ScTiPd2 (P4/mmm, No. 123); ML-r2SCAN; ε_2^inter(1 eV) 32
chalcopyrite BeGeN2; ML-r2SCAN + spin-orbit coupling; spin splitting of the valence band 0.0 meV
NaSmSe2 (R-3m, No. 166); ML-r2SCAN+rVV10 shifted to the HSE06 gap; Abbe number 11
ytterbium orthovanadate (I41/a, No. 88); ML-r2SCAN; transverse elastic wave velocity v_t 3.1 km s⁻¹
SrAgAs (P63/mmc, No. 194), at 300 K; ML-r2SCAN+rVV10; median phonon scattering time for heat-carrying modes 9 ps
selenium trioxide (0001) surface (R-3c, No. 167); ML-r2SCAN; filled surface-state position with respect to the VB maximum 0.7 eV
BGGSe (P1, No. 1); ML-r2SCAN; maximum effective transverse piezoelectric coefficient e_31,f 0.5 C/m2
NaSr3TaO6 (R-3c), Ho on Na's site; ML-HSE06 (remark: further charges may be stable; 4f levels left out); (-/0) CTL below the CBM 0.3 eV
KNaSnO3 (110) surface (Pna21, No. 33); ML-r2SCAN; estimated surface gap 2.1 eV
C10H14N8O4S2 (P21/c); ML-r2SCAN+rVV10; mean atomic volume 9.8 Å^3/atom
La2PdBa3Ge4 (P-4m2, No. 115); ML-r2SCAN; C66 22 GPa
CsRbSi3Ag2S3 (P1, No. 1), at 300 K; ML-r2SCAN; median phonon scattering time for heat-carrying modes 5 ps
La12MgNi5 (Immm); ML-r2SCAN; cohesive energy 4.2 eV per atom
Pr6Lu2Pb4WO19 (R-3, No. 148); ML-r2SCAN; mean phonon frequency 270 cm⁻¹
Zn2CrCu4Ge9O24 (Imma, No. 74); ML-r2SCAN+U; phonon free energy at 50 K 72 meV/atom
arsenic(III) sulfide (P21/c, No. 14), vacancy on the As sublattice (VAs); ML-HSE06 (remark: further charges may be stable); (0/+) CTL below the CBM 1.6 eV